# Approximate values from a learned model for known or invented materials

Calculations on Tb on Zn's site in ZnBe3Te4 (space group P-43m) with ML-r2SCAN with HSE06 band edges (remark: further charges may be stable; 4f levels left out) yield a transition level above valence band (+1/0) of 1.79 eV.

Calculations on a vanadium dopant on a Zn site in CdZnGe2P4 (space group I-4, no. 82) with ML-r2SCAN with HSE06 band edges (remark: further charges may be stable) yield a transition level above valence band (+1/0) of 0.85 eV.